Estimates, from a fitted model

# ML-estimated lattice constant a [Angstrom]; ML-estimated total thermal conductivity [W m⁻¹ K⁻¹]
Fd-3m Cu0.12Zn0.88Cr2S4 = 10.42, 3.67
tetragonal BaPdF4 (I41/a) = 5.982, 2.04
Pm-3m Mn3NaN = 3.917, 7.5
tetragonal BeH8CrO8 (I-4c2) = 9.31, 1.73
I4/mcm Cs3MnCl5 = 9.45, 0.72
tetragonal Ba2FeCuSO3 (P4/nmm) = 4.252, 2.69
hexagonal YPt0.95Au0.05Mg (P-62m) = 7.68, 14.5
P4/nmm FeSe0.1S0.9 = 3.940, 4.49
hexagonal Ca2As3Zn3ClS12 (P63/m) = 10.51, 1.03
tetragonal YbRu4Sn2 (I4/mmm) = 8.00, 7.4
Fm-3m C6FeK2MnN6 = 9.81, 2.39
rhombohedral Ag3AsO3 (R3c) = 11.05, 0.69
cubic Au0.2Cu0.8Zn (Pm-3m) = 4.327, 128
P63/m MgH3CN3 = 5.011, 5.2
cubic Sn0.9Y0.1Se1.925 (Fm-3m) = 5.069, 1.87
cubic Ta0.92P0.08C (Fm-3m) = 4.914, 27.8